Estimates for ideal, clean interfaces

| Formula | Method | Remark | Work of separation W$_{sep}$ [J/m²] |
|---|---|---|---|
| molybdenum disilicide-type MoSi$_{2}$(110)/Pt$_{3}$Sn(111) interface | ML-r²SCAN+rVV10 | this method has passed no lab check, and failed one on pairs that react | 3.56 |
| HfN(100) with a PtSn$_{2}$(110) overlayer | ML-r²SCAN+rVV10 | - | 1.84 |
| Pm-3m YZn(110) on F-43m InP(100) | ML-r²SCAN+rVV10 | this method failed a lab check: work of separation | 2.54 |
| P-6m2 TaN(10-10) on I4/mcm Ta2B(001) | ML-r²SCAN+rVV10 | - | 4.23 |
| Nb$_{3}$Si(100) with a WSi$_{2}$(001) overlayer | ML-r²SCAN+rVV10 | - | 4.16 |
| NiAl(110) with a PtGe$_{2}$(110) overlayer | ML-r²SCAN+rVV10 | - | 2.26 |
| Pt$_{2}$Si(101) with a Mo$_{3}$Al$_{2}$C(100) overlayer | ML-r²SCAN+rVV10 | - | 3.26 |
| MoC(11-20) with a TiGa$_{3}$(101) overlayer | ML-r²SCAN+rVV10 | - | 3.54 |
| I-42d CdSiAs2(101) on F-43m ZnTe(100) | ML-r²SCAN+rVV10 | - | 0.53 |
| MoN(10-10) with a NbSe$_{2}$(0001) overlayer | ML-r²SCAN+rVV10 | - | 1.28 |
| TlBiS$_{2}$(0001) with an A15 W(111) overlayer | ML-r²SCAN+rVV10 | this method failed a lab check: work of separation | 1.25 |
| MgF$_{2}$(100) with a RuSi(100) overlayer | ML-r²SCAN+rVV10 | - | 0.55 |
| R-3m Bi2Te3(0001) on P63/mmc Al5C3N(0001) | ML-r²SCAN+rVV10 | - | 0.37 |
| CoSn$_{2}$(101) with a Co$_{2}$B(101) overlayer | ML-r²SCAN+rVV10 | - | 2.89 |
| R3m MoS2(0001) on R-3m CaGa2As2(10-14) | ML-r²SCAN+rVV10 | - | 0.42 |
| Ag$_{2}$SO$_{4}$(011) with a TiNiSn(110) overlayer | ML-r²SCAN+rVV10 | - | 2.11 |
| β-Co(111) with a Sr(10-10) overlayer | ML-r²SCAN+rVV10 | - | 2.22 |
| NaHoS$_{2}$(10-14) with a ThNi$_{2}$(10-10) overlayer | ML-r²SCAN+rVV10 | this method failed a lab check: work of separation | 1.81 |
| P4132 Mo3Al2C(110) on P4/mmm TiAl(101) | ML-r²SCAN+rVV10 | - | 3.7 |
| cubic ZrO$_{2}$(110) with an YRh$_{2}$(110) overlayer | ML-r²SCAN+rVV10 | this method failed a lab check: work of separation | 2.39 |
| TiRu(110) with a TiB$_{2}$(0001) overlayer | ML-r²SCAN+rVV10 | - | 5.32 |
| HfSe$_{3}$(10-1) with a Sr$_{2}$SnS$_{4}$(100) overlayer | ML-r²SCAN+rVV10 | - | 0.45 |
| cubic C(100) with a GaP(110) overlayer | ML-r²SCAN+rVV10 | - | 3.61 |
| As$_{2}$Te$_{3}$(001) with a SrTl(100) overlayer | ML-r²SCAN+rVV10 | this method failed a lab check: work of separation | 1.73 |
| VNi$_{3}$(001) with a HfIr$_{3}$(100) overlayer | ML-r²SCAN+rVV10 | - | 6.3 |
| GaAs(110) with a TmAu(110) overlayer | ML-r²SCAN+rVV10 | this method failed a lab check: work of separation | 1.71 |
| Fm-3m Co2FeAl(110) on P-3m1 Ag2F(10-10) | ML-r²SCAN+rVV10 | - | 2.09 |
| V$_{2}$B$_{3}$(010) with a CoPt(101) overlayer | ML-r²SCAN+rVV10 | - | 4.59 |
| IrGe(101) on Ag₂BaSnSe₄(010) | ML-r²SCAN+rVV10 | this method failed a lab check: work of separation | 1.26 |
| ScSe(100) with a NiAl(110) overlayer | ML-r²SCAN+rVV10 | - | 1.52 |
| CoAl(110) on NiSi2(111) (fluorite structure) | ML-r²SCAN+rVV10 | this method has passed no lab check, and failed one on pairs that react | 3.11 |
| TiN(100) with an AuZn(110) overlayer | ML-r²SCAN+rVV10 | - | 1.45 |